Q: What does ML-r2SCAN+rVV10 and r2SCAN give for Ca3NbTeCl9 (P-3, No. 147)?
A: The polaron binding energy for holes is 141 meV.

Q: What does ML-r2SCAN give for SrLa2Ag3 (P4/mmm, No. 123)?
A: The R(450 nm) is 44 %.

Task: estimate the ML-r2SCAN result for AlP3SO12 (P21, No. 4) (at T = 300 K).
Answer: lattice thermal conductivity κL for 100 nm grains 1.9 W/mK

Q: What does ML-r2SCAN+rVV10 give for C3H3Br2Zn2O3 (P63mc, No. 186)?
A: The in-plane (ab) electron effective mass is 3 mₑ.